Surrogate-model predictions for materials that may not exist (not simulated directly):

We ran ML-r²SCAN+rVV10 on Li(110) on NaF(001) (rock salt structure) (remark: this method failed a lab check) and found that its work of interfacial separation per unit area is 0.31 J m-2.